Rough figures, taken from calculations and perturbed at random.

For the titanium-hydrogen pair (Ti_Hf–H_i) in ordered Hf0.5Zr0.5O2 (#7, an ordered alloy), we find the approximate PBE0 complex binding energy ((Ti_Hf-H_i)• from Ti_Hf× + H_i•, isolated defects minus complex) to be 0.39 eV.
We report the approximate hybrid DFT (HSE06) complex binding energy (EF at the CBM, isolated defects minus complex) for the magnesium-magnesium pair (Mg_Ga–Mg_Ga) in zinc-blende GaP as -0.12 eV.
The short answer is that the approximate hybrid DFT (HSE06) complex binding energy (EF at the CBM, isolated defects minus complex) for the indium-gallium pair (In_Ga–Ga_i) in beta-Ga2O3 (#12) is about 0.3 eV.
Question: For the vacancy-hydrogen pair (Va_Te–H_i) in sphalerite-type CdTe, what is the complex binding energy ((Va_Te-H_i)••• from Va_Te•• + H_i•, isolated defects minus complex) in approximate hybrid DFT (HSE06)? Answer: -0.5 eV.
The complex binding energy ((Va_Sr-H_i)′ from Va_Sr′′ + H_i•, isolated defects minus complex) for the vacancy-hydrogen pair (Va_Sr–H_i) in tetragonal SrTiO3 (#140) (remark: sensitive to the host's soft mode; the perfect host can distort, which the reference lacks), according to approximate hybrid DFT (HSE06), is 1.0 eV.
According to approximate PBE0, the complex binding energy ((In_Hf-N_O)′′ from In_Hf′ + N_O′, isolated defects minus complex) for the indium-nitrogen pair (In_Hf–N_O) in monoclinic HfO2 (#14) equals -0.1 eV.
What does approximate hybrid DFT (HSE06) give for the complex binding energy ((Al_Zn-Al_Zn)•• from Al_Zn• + Al_Zn•, isolated defects minus complex) of the aluminum-aluminum pair (Al_Zn–Al_Zn) in wurtzite ZnO? -0.92 eV.
Within approximate PBE0, the complex binding energy ((Va_O-H_i)••• from Va_O•• + H_i•, isolated defects minus complex) for the vacancy-hydrogen pair (Va_O–H_i) in rhombohedral LaAlO3 comes to about -0.3 eV.
Turning to Al on Zn's site next to Mg on Zn's site in wurtzite ZnO (P63mc), the approximate hybrid DFT (HSE06) complex binding energy (EF at the CBM, isolated defects minus complex) amounts to 0.1 eV.
For Mg on Al's site next to N on O's site in θ-Al2O3 (C2/m), we find the approximate hybrid DFT (HSE06) complex binding energy ((Mg_Al-N_O)• from Mg_Al′ + N_O••, isolated defects minus complex) to be 1.15 eV.
Turning to the titanium-hydrogen pair (Ti_Si–H_i) in beta-Si3N4, the approximate hybrid DFT (HSE06) complex binding energy (EF at midgap, isolated defects minus complex) amounts to -0.5 eV.
Our approximate hybrid DFT (HSE06) estimate of the complex binding energy ((La_Hf-F_i)′′ from La_Hf′ + F_i′, isolated defects minus complex) for the lanthanum-fluorine pair (La_Hf–F_i) in m-HfO2 (remark: F_i can rearrange into a lower defect) is 0.40 eV.
In the approximate hybrid DFT (HSE06) description of the gallium-silicon pair (Ga_Hf–Si_Hf) in ordered Hf0.5Zr0.5O2 (#7, an ordered alloy) (remark: some electrons of Ga_Hf–Si_Hf(-3) may be the host's own; some electrons of Ga_Hf(-3) may be the host's own; the host may rearrange around Ga_Hf(-3); some electrons of Si_Hf(-2) may be the host's own), the complex binding energy (EF at the CBM, isolated defects minus complex) is about -0.12 eV.
For C on O's site next to N on O's site in alpha-quartz SiO2 (P3221), the complex binding energy (EF at midgap, isolated defects minus complex) expected from approximate hybrid DFT (HSE06) is 2.20 eV.
System: the chlorine-chlorine pair (Cl_O–Cl_O) in cuprite (Cu2O) (remark: the host may rearrange around Cl_O(-1)); functional: approximate DFT (r2SCAN); complex binding energy ((Cl_O-Cl_O)′ from Cl_O′ + Cl_O×, isolated defects minus complex): about 1.20 eV.
Note on the magnesium-vacancy pair (Mg_Ti–Va_O) in anatase (TiO2): complex binding energy ((Mg_Ti-Va_O)× from Mg_Ti′′ + Va_O••, isolated defects minus complex) with approximate hybrid DFT (HSE06) is about 0.42 eV.
If you need the complex binding energy (EF at the CBM, isolated defects minus complex) for the calcium-copper pair (Ca_Al–Cu_i) in sapphire (Al2O3) (remark: the host may rearrange around Ca_Al–Cu_i(-2); the host may rearrange around Cu_i(-1)), approximate hybrid DFT (HSE06) gives 0.04 eV.
In approximate PBE0, the complex binding energy ((C_Si-C_Si)′′ from C_Si′′ + C_Si×, isolated defects minus complex) associated with C on Si's site next to C on Si's site in α-quartz SiO2 (P3221) (remark: the host may rearrange around C_Si–C_Si(-2); some electrons of C_Si–C_Si(-2) may be the host's own; some electrons of C_Si(-2) may be the host's own; the host may rearrange around C_Si(-2)) is about 1.55 eV.
